# Predictions of a model fitted to DFT for materials that may not exist

## Mn1 Pd10 Sc1 in No. 189
ML-r2SCAN meta-GGA results
incompressibility: 164 GPa

## Na5Ce3O8 in Cm
ML-r2SCAN+rVV10 results
formation enthalpy: -2.8 eV per atom

## Nb₀.₉Zr₀.₁O₂.₄₅/Si₃Ge gate stack
ML-r2SCAN with hybrid band edges results
remark: a learned potential made the glass; this method failed a lab check
conduction band discontinuity ΔEc (positive if higher in Nb₀.₉Zr₀.₁O₂.₄₅): 0.4 eV

## Ag6 Ca3 In2 in No. 229
ML-r2SCAN meta-GGA results
formation enthalpy: -0.3 eV per atom

## Ba3 Ni20 Sc1 in No. 148
ML-r2SCAN meta-GGA results
Drude plasma energy ħΩ_p: 2.4 eV

## Al3RhS6 in Fdd2, Al vacancy
ML-r2SCAN with HSE06 band edges results
remark: further charges may be stable
trap level Et − Ev (0/−): 0.8 eV

## a-SiAsSbSeS (atomic ratio Si:As:Sb:Se:S = 13:8:17:29:33)
an ML model of a learned potential results
density: 3.5 g/cc

## La2Pd3AuZn4 in P-4m2
ML-r2SCAN, quasi-harmonic to first order results
mean linear thermal expansion coefficient at 300 K from r2SCAN: 14 ×10⁻⁶ K⁻¹

## Ga1 In1 N2 in No. 122, Mg substitutional on Ga
ML-HSE06 hybrid DFT results
remark: further charges may be stable
trap level Et − Ev (0/−): 0.1 eV

## F-43m ZnSe(110) on P-3m1 La2O3(0001), fit 2
ML-r2SCAN+rVV10 with HSE06 band edges results
valence band discontinuity ΔEv (positive if higher in ZnSe): 1.4 eV

## Ag3 Ca3 Zn8 in No. 71
ML-r2SCAN+rVV10 results
Drude plasma energy ħΩ_p: 4.8 eV

## F5 K3 O1 Sn1 in No. 4, one oxygen and one fluorine atom with their lattice sites swapped, charge: 0
ML-r2SCAN+rVV10 results
ΔE for site exchange of a nearby atom pair: 0.9 eV

## single-layer h-BN contacted by Sc(101̄0)
ML-r2SCAN+rVV10 with HSE06 band edges results
remark: this method failed a lab check
Ec − EF at the interface: 1.6 eV

## Ca3 Cl3 P1 in No. 221, antisite P on the Cl sublattice
ML-DD-RSH-CAM results
remark: further charges may be stable
trap level Et − Ev (+/0): 1.0 eV

## TiSe3 in P21/m, (10-2) surface
ML-r2SCAN+rVV10 results
ionization potential: 4.9 eV

## cubic KZnF₃(100) covered by cubic NbN(100), coincidence cell 2
ML-r2SCAN+rVV10 with HSE06 band edges results
remark: this method failed a lab check
Ec − EF at the interface: 1.1 eV

## La1 O6 Rb2 Re1 in No. 225
ML-r2SCAN meta-GGA results
formation enthalpy: -2.4 eV per atom

## single-layer BiOCl contacted by Hf(101̄0)
ML-r2SCAN+rVV10 results
work of adhesion W_adh for rigid separation: 3.2 J/m^2

## Ag1 Ir1 Sc2 in No. 225
ML-r2SCAN meta-GGA results
bulk resistivity at room temperature: 14 μΩ cm

## Ag1 Bi5 Se8 in No. 111
ML-r2SCAN and r2SCAN+rVV10 results
ε(0): 53

## amorphous Y57Si27Ta11Al5 oxide
ML-r2SCAN meta-GGA results
remark: a learned potential made the glass
estimated electronic gap counting tail states: 4.3 eV

## CaAuInGa in C2/m
ML-r2SCAN meta-GGA results
incompressibility: 68 GPa

## tetragonal SnO(001) on a cubic GaAs(100) substrate, coincidence cell 4
ML-r2SCAN+rVV10 with HSE06 band edges results
valence band discontinuity ΔEv (positive if higher in SnO): -0.1 eV

## B2 Ta1 V1 in No. 2
ML-r2SCAN meta-GGA results
bulk resistivity at room temperature: 15 μΩ cm

## Mn8 N3 O2 in No. 12, neutral N vacancy, N-rich
ML-r2SCAN meta-GGA results
defect formation energy: 1.4 eV

## Cu1 Sc1 Se3 Sr1 in No. 11, N substitutional on Se
ML-r2SCAN+rVV10 with HSE06 band edges results
remark: further charges may be stable
trap level Et − Ev (0/−): 0.0 eV

## single-layer Bi₂Te₃ contacted by CoSi₂(110)
ML-r2SCAN+rVV10 results
work of adhesion W_adh for rigid separation: 1.1 J/m^2

## LaCrS3 in Pnma
ML-HSE06 hybrid DFT results
estimated band-gap energy: 1.2 eV

## GaSb–In₀.₈₁₂₅Al₀.₁₈₇₅As₀.₆₈₇₅Sb₀.₃₁₂₅ heterointerface on a (001) InP substrate
ML-HSE06 with spin–orbit coupling results
remark: this method failed a lab check
valence band discontinuity ΔEv (positive if higher in GaSb): 0.4 eV

## Nb7 O20 P1 in No. 85
ML-r2SCAN+rVV10 results
remark: without LO-TO splitting
highest Γ-point phonon frequency: 1062 cm⁻¹

## amorphous N87In13 oxide
ML-r2SCAN meta-GGA results
remark: a learned potential made the glass
static dielectric constant ε0: 8

## PZrB4 in P6/mmm, (0001) surface
ML-r2SCAN meta-GGA results
work function: 5.6 eV